Approximate values: calculated results with some random noise added.

System: the N_O-H_i complex in rhombohedral LaAlO3; functional: approximate hybrid DFT (HSE06); metastable transition level below conduction band (+1/0): 3.96 eV.
The predicted work of separation for R-3m AgScO2(01-12) on F-43m BeSe(100), using approximate r2SCAN+rVV10, is about 1.67 J/m².
With the approximate r2SCAN+rVV10 with HSE06 band edges functional, the conduction offset (film less substrate) for Tm2O2S (01-11) on top of Si2N2O (110) (remark: 4f levels left out) works out to -2.84 eV.
Property: valence offset (film less substrate); system: GaSb (100) on top of BaZnOS (010); approximate r2SCAN+rVV10 with HSE06 band edges value: 3.14 eV.
The transition level above valence band (+2/0) for Ge on La's site next to Ge on La's site in hexagonal La2O3 (P-3m1), according to approximate DFT (r2SCAN), is 2.59 eV.
Turning to substitutional Sb on the N site at the In0.25Ga0.75N/GaN(0001) interface (at a coverage of 2.85 × 10¹⁴ atoms cm⁻²), the approximate hybrid DFT (HSE06) segregation energy (from the interior of In0.25Ga0.75N) amounts to -0.12 eV.
Approximate DFT (r2SCAN) puts the migration barrier (within the (0 0 1) plane) for interstitial antimony diffusion in wurtzite AlN (P6_3mc, singly negative) (remark: r2SCAN's barrier changed by +0.52 eV from the smaller supercell to the larger, so it may not be converged in the cell's size) at about 1.69 eV.
If you need the migration barrier (in all three dimensions) for Br migration by the interstitial mechanism in In2O3 (Ia-3, bixbyite, charge -1) (remark: In r2SCAN a form with the displaced host atom further from the guest, or the host further rearranged, lies up to 0.3 eV below the lowest compact form), approximate DFT (r2SCAN) gives about 2.0 eV.
Using approximate r2SCAN (VASP, relaxed, force limit: 0.01), we find that the segregation energy from the bulk for P_Si at the a-Ti0.50(Si,Ge)0.50/Si0.5Ge0.5 contact (sample 6, plane 1, site 3, nearest neighbours: 4 Ti, 2 Si) is -1.8 eV.
The lowest energy found relative to the nearest pair (charge +2, 4.54 Å apart) obtained with approximate DFT (r2SCAN) for the Ca_Ga-V_N complex in wurtzite GaN is 1.0 eV.
Based on approximate r2SCAN (Ansatz, relaxing), the segregation energy per defect for the C-decorated Σ3(112) GB in W (interstitial position 1) is estimated at about -1.6 eV.
Approximate DFT (r2SCAN) predicts the transition level above valence band (0/-2) for the Ti_Hf-V_Hf complex in HfSiO4 (I4_1/amd) to be 0.8 eV.
Next is Cd substituting for Al, Ga or In at the In0.5Al0.5As/In0.5Ga0.5As(001) interface (at a coverage of 1.44 × 10¹⁴ atoms cm⁻²), where approximate hybrid DFT (HSE06) puts the segregation energy (from the interior of In0.5Al0.5As) at -0.13 eV.
We report the approximate hybrid DFT (HSE06) segregation energy (from the interior of Si) for Be in place of Ge or Si at the interface of Ge on Si(110) (1.59×10¹⁴ per cm²) as -1.18 eV.
Here the metastable transition level above valence band (0/-1) for the B_C-Mg_Si complex in 4H-SiC (remark: B_C–Mg_Si can rearrange into a lower defect) is given by approximate DFT (r2SCAN) as about 0.3 eV.
